Learned estimates of DFT results for real and hypothetical materials (not calculations).

- C2/m TaSb2(001) on Pmc21 AlGaN2(010) [wurtzite (10-10)]: ML-r²SCAN+rVV10 with HSE06 band edges (remark: this method failed a lab check) electron barrier 1.69 eV
- Fm-3m TbTe(100) on Pna21 BiInO3(100): ML-r²SCAN+rVV10 with HSE06 band edges (remark: this method failed a lab check; 4f levels left out) electron barrier 1.15 eV